These calculated values have been blurred a little, so none is exact

When one Ca atom in place of a host Ga atom immediately neighbouring interstitial H in β-Ga2O3 is calculated with approximate HSE06, the transition level for +1/0 relative to the VBM is 0.68 eV.
We ran approximate HSE06 on La replacing a Hf atom paired with a Si atom occupying a Hf site in monoclinic HfO2 (P21/c) and found that its ε(0/-1) − E_V is 0.96 eV.
We ran approximate HSE06 on the first-neighbour pair formed by the V_Al defect and C at a site normally held by Al in α-Al2O3 (R-3c) and found that its 0/-1 thermodynamic level (from VBM) is 1.22 eV.
We ran approximate HSE06 on the C_Si-V_Si complex in diamond cubic Si (Fd-3m) and found that its transition level above valence band (0/-1) is 0.73 eV.
When Ge on Si's site next to a vacancy of Si in α-quartz SiO2 (P3221) is calculated with approximate HSE06 (remark: Ge_Si–v_Si(-1) may not be converged; Ge_Si–v_Si(-2) can rearrange into a lower defect; Ge_Si–v_Si(-2) may not be converged; Ge_Si–v_Si can rearrange into a lower defect), the transition level above valence band (-1/-2) is 4.41 eV.
We ran approximate HSE06 on the F_i defect as a nearest neighbour of Zr occupying one In site in bixbyite In2O3 and found that its +1/0 level, VBM-referenced is 0.44 eV.
When the B_C-F_C pair in 4H-SiC is calculated with approximate HSE06, the +2/0 charge-state transition energy above the VBM is 1.05 eV.
We ran approximate HSE06 on a vacancy of Al next to a vacancy of As in zinc-blende AlAs and found that its transition level above valence band (0/-2) is 1.36 eV.
When the Al_B-B_N pair in hexagonal BN is calculated with approximate HSE06, the 0/-1 ionization level above the VBM is 3.35 eV.
When B on the Si sublattice adjacent to the Si vacancy in SiGe, ordered as zinc blende (the real alloy is random) is calculated with approximate HSE06 (remark: B_Si–v_Si(+1) can rearrange into a lower defect; B_Si–v_Si can rearrange into a lower defect), the transition level above valence band (+1/0) is 0.34 eV.
When a nearest-neighbor pair of a vacant O site and a W_Hf substitution in HfZrO4 (Pc) (an ordered alloy) is calculated with approximate HSE06, the thermodynamic +4/+3 level above the valence band is 2.94 eV.
When Si on Ga's site next to a vacancy of Ga in zinc-blende GaP (F-43m) is calculated with approximate HSE06 (remark: Si_Ga–v_Ga can rearrange into a lower defect), the (-1/-2) level measured from the valence band maximum is 1.43 eV.
When magnesium on the carbon site beside a beryllium atom occupying a carbon site in C (Fd-3m) is calculated with approximate HSE06, the ε(0/-1) − E_V is 2.18 eV.
We ran approximate HSE06 on substitutional F on the O sublattice next to Zr substituting for La in hexagonal La2O3 (P-3m1) and found that its +1/0 thermodynamic level (from VBM) is 4.97 eV.
We ran approximate HSE06 on Ga on As's site next to interstitial H in zinc-blende GaAs and found that its thermodynamic charge transition level (+1/0) from the valence band is -0.15 eV.
When Ge on Ga's site next to Li on Ga's site in wurtzite GaN is calculated with approximate HSE06, the (0/-1) level measured from the valence band maximum is 0.53 eV.
When the nearest-neighbour configuration of N on the O sublattice and Mg substituting for Sc in bixbyite Sc2O3 is calculated with approximate HSE06 (remark: Mg_Sc–N_O(+4) can rearrange into a lower defect; the host may rearrange around Mg_Sc–N_O(+4)), the ε(+4/+3) referenced to the valence band edge is 0.32 eV.
When Al at a Si site paired with C on the N site in orthorhombic Si2N2O is calculated with approximate HSE06, the thermodynamic charge transition level (0/-1) from the valence band is 1.12 eV.
We ran approximate HSE06 on a vacancy of N next to a vacancy of Si in β-Si3N4 (remark: v_N–v_Si(-4) may not be converged; at or just beyond a band edge in HSE06) and found that its transition level above valence band (-3/-4) is 6.12 eV.
We ran approximate HSE06 on F on O's site next to Si on Hf's site in HfSiO4 (I41/amd) and found that its +1/0 level, VBM-referenced is 4.38 eV.
When Sr on the Zr site beside Cl substituting for O in m-ZrO2 is calculated with approximate HSE06, the location of ε(-1/-2) above the valence band edge is 5.13 eV.
When Cl on S's site next to a vacancy of Zn in zinc-blende ZnS is calculated with approximate HSE06 (remark: the host may rearrange around Cl_S–v_Zn(+1)), the thermodynamic +1/-1 level above the valence band is 0.6 eV.
We ran approximate HSE06 on a missing Mg atom in rock-salt MgO and found that its transition level above valence band (+1/0) is 0.2 eV.
We ran approximate HSE06 on an O vacancy next to a missing Zn atom in InGaZnO4 (P2/m) (an ordered alloy) and found that its +1/0 charge-state transition energy above the VBM is 0.32 eV.
We ran approximate HSE06 on a vacancy of Zn next to interstitial H in wurtzite ZnO (P63mc) and found that its (0/-1) level measured from the valence band maximum is 0.57 eV.
We ran approximate HSE06 on Nb on Ti's site next to a vacancy of Sr in tetragonal SrTiO3 (remark: sensitive to the host's soft mode; the perfect host can distort, which the reference lacks; the host may rearrange around Nb_Ti–v_Sr(+2); a lower state of Nb_Ti–v_Sr(+2) may be missing) and found that its (+2/-1) level measured from the valence band maximum is 0 eV.
When Mg on Al's site next to S on N's site in 2H-AlN is calculated with approximate HSE06, the ε(+1/0) above the valence band maximum is 0.3 eV.
When the Si_Sb-V_Ga complex in zinc-blende GaSb is calculated with approximate HSE06 (remark: Si_Sb–v_Ga can rearrange into a lower defect), the transition level above valence band (-2/-3) is 0.65 eV.